Compound, Symmetry, Method, Result
K4Si23 clathrate, -, ML-r2SCAN meta-GGA, L* 61
ordered Cs1.5Li0.5S, R-3c, ML-r²SCAN+SOC, α (VB spin splitting) 0.000 eV Å
Si2Sn4B3As3, I-42d, ML-HSE06 hybrid DFT, predicted lowest direct bandgap 0.7 eV
CaCoZnP, P4/nmm, ML-r2SCAN meta-GGA, mean atomic volume 18 A^3/atom